Estimates from a network trained on simulations for real and hypothetical materials (not first-principles results).

* TiTaO in #129, V_Ta (q = 0) defect, Ta-rich: ML-r²SCAN formation energy 2.03 eV
* In2SeTe2 in #109, V_Te (q = 0) defect, Te-rich: ML-r²SCAN formation energy 1.63 eV
* Hf2N2Po in #139, V_N (q = 0) defect, N-rich: ML-r²SCAN formation energy 3.88 eV
* K2Ba(O2)2 in I4/mmm, neutral O vacancy, O-rich: ML-r²SCAN formation energy 0.40 eV
* C8H10N2 in #14, V_N (q = 0) defect, N-rich: ML-r²SCAN formation energy 2.14 eV
* Li3IrO3 in #136, V_O (q = 0) defect, O-rich: ML-HSE formation energy 3.53 eV
* FrCr5S8 in #12, V_Fr (q = 0) defect, Fr-rich: ML-r2SCAN+rVV10 formation energy 3.36 eV
* MgSi3Ta4Te14 in #53, V_Te (q = 0) defect, Te-rich: ML-HSE formation energy 1.97 eV
* Hf2AlC in #194, V_Al (q = 0) defect, Al-rich: ML-r²SCAN formation energy 2.98 eV
* Ca4AgZn3 in #166, V_Ca (q = 0) defect, Ca-rich: ML-r²SCAN formation energy 1.59 eV
* Sr3Al2P4 in #58, V_Sr (q = 0) defect, Sr-rich: ML-r²SCAN formation energy 4.76 eV
* CsHfPS5 in #4, V_S (q = 0) defect, S-rich: ML-r²SCAN formation energy 1.17 eV